Estimated by a model fitted to DFT

| formula | method | remark | work of separation [J/m²] |
|---|---|---|---|
| NiSi₂ (110) on top of GaP (100) | ML-predicted r2SCAN+rVV10 | this method failed a lab check: work of separation | 1.5 |
| MnPd (110) on top of Nb₃Sn (110) | ML-predicted r2SCAN+rVV10 | - | 3.6 |
| P4/mcc NbTe4(110) on P21/m MoTe2(001) | ML-predicted r2SCAN+rVV10 | - | 0.2 |
| KInTe₂ (100) on top of PbSe (111) | ML-predicted r2SCAN+rVV10 | - | 0.3 |
| Pnma GdAlO3(100) on F-43m GaP(110) | ML-predicted r2SCAN+rVV10 | - | 1.7 |
| Co₂FeAl (110) on top of Pb₂ZrTiO₆ (100) [perovskite (110)] | ML-predicted r2SCAN+rVV10 | this method failed a lab check: work of separation | 1.8 |
| BaNiO₃ (101̄0) on top of Mg₂PN₃ (100) | ML-predicted r2SCAN+rVV10 | - | 1.1 |
| NbRh₃ (111) on top of RuB₂ (100) | ML-predicted r2SCAN+rVV10 | - | 4.6 |
| R-3m PdCoO2(0001) on Pm-3n Nb3Ge(111) | ML-predicted r2SCAN+rVV10 | - | 5.1 |
| P4/nmm BaZrN2(001) on R-3m Ba2NF(01-12) | ML-predicted r2SCAN+rVV10 | - | 0.5 |
| Pd₄S (100) on top of RuAl (110) | ML-predicted r2SCAN+rVV10 | - | 3.7 |
| Os (0001) on top of Zr₅Ge₃ (101̄0) | ML-predicted r2SCAN+rVV10 | - | 4.7 |